crystal & space group & case & method & remark & result \\
\hline
magnesium metastannate & R3̄ & neutral vacancy on the magnesium sublattice (V_Mg), Mg-rich & ML-DFT-r2SCAN & - & formation enthalpy 10.1 eV \\
Ca₃Au₇Zn₂ & R3̄m & Au/Zn site exchange, charge: 0 & ML-DFT-r2SCAN & - & site-exchange energy for two neighboring atoms 0.2 eV \\
Cr₂TaB₆ & P4₃32 & (110) surface plane & ML-r2SCAN+rVV10 & - & vacuum work function 4.8 eV \\
NdMg₃Zr₃Bi₄ & R3m & - & ML-r2SCAN+rVV10 & - & shear modulus G 34 GPa \\
C₁₄H₂₀CoMgN₄O₁₂ & P1̄ & (100) surface plane, from the bulk band edges & ML-r2SCAN+rVV10 & - & valence band maximum below the vacuum level 5.4 eV \\
HgCdTe2 & Pna21 & Te on Hg's site & ML-DD-RSH-CAM & further charges may be stable & (+/0) donor level above the valence band 0.3 eV \\
La6WSe12 & R-3 & - & ML-DFT-r2SCAN & - & formation energy -1.9 eV atom⁻¹ \\
Cs2KSbCl6 & Fm-3m & - & ML-r2SCAN+rVV10 & - & formation energy -1.9 eV atom⁻¹ \\
α-Al (111)/SiO₂ (101) [P4₁2₁2] & - & - & ML-r2SCAN+rVV10 with HSE06 band edges & this method failed a lab check & Schottky barrier height for electrons 2.7 eV \\
interface of InGaAs (12.5% In) with In₀.₅₆₂₅Al₀.₄₃₇₅As₀.₈₇₅Sb₀.₁₂₅, strained to In₀.₂₅Al₀.₀₆₂₅Ga₀.₆₈₇₅As (110) & - & - & ML-HSE06+SOC & this method failed a lab check & valence band offset ΔEv (positive if lower in In₀.₅₆₂₅Al₀.₄₃₇₅As₀.₈₇₅Sb₀.₁₂₅) -0.1 eV \\
VRh/c-BN (110) & - & - & ML-DFT-r2SCAN & - & interface energy 3.4 J m-2 \\
zinc monoxide & P6₃mc & barium on the zinc site (Ba_Zn) & ML-DD-RSH-CAM & further charges may be stable & (0/-) acceptor level above the valence band 4.6 eV \\
Ti₂₆Ta₃Zr₃O₃₂ & R32 & neutral vacancy on the oxygen sublattice (V_O), O-rich & ML-DFT-r2SCAN & - & formation enthalpy 5.1 eV \\
amorphous Si59B27P14 oxide & - & - & ML-r2SCAN+rVV10 & a learned potential made the glass & density (d) 2.2 g cm⁻³ \\
LiMo3Re3Te8 & P1 & (10-1) surface & ML-r2SCAN+rVV10 & - & valence band maximum below the vacuum level 4.7 eV \\
Hg₃V₂O₆ & C2/m & - & ML-PBE0 & - & total (electronic + ionic) dielectric constant 12 \\
Pd & Fm-3m & dilute Ru solute & ML-DFT-r2SCAN & - & solution energy relative to the elemental solute 0.5 eV \\
hexagonal HfB₂ (101̄1) grown on rhombohedral Al₂O₃ (0001) & - & - & ML-r2SCAN+rVV10 & this method failed a lab check & interface separation energy 1.5 J m-2 \\
interface of SiGe (43.75% Ge) with SiGe (68.75% Ge), strained to Si₀.₅Ge₀.₅ (001) & - & - & ML-HSE06+SOC & this method failed a lab check & conduction band offset ΔEc (positive if lower in Si₀.₅₆₂₅Ge₀.₄₃₇₅) 0.2 eV \\
tetragonal Mo₃B₂ (110)/cubic Mg₂Sn (111) & - & - & ML-r2SCAN+rVV10 with HSE06 band edges & this method failed a lab check & Schottky barrier height for electrons 0.0 eV \\
body-centered cubic molybdenum & - & single manganese impurity atom & ML-DFT-r2SCAN & - & solution energy relative to the elemental solute 0.2 eV \\
1L α-In₂Se₃ (octahedral In down) contacted by IrO₂ (110) & - & - & ML-r2SCAN+rVV10 with HSE06 band edges & this method failed a lab check & Schottky barrier height for electrons 0.1 eV \\
VCrGe₂Te₇ & P3̄m1 & - & ML-DFT-r2SCAN & - & intrinsic resistivity at 300 K 133 μΩ·cm \\
LiBe₄P₃ & I4̄m2 & (001) surface plane & ML-DFT-r2SCAN & - & valence band maximum below the vacuum level 3.9 eV \\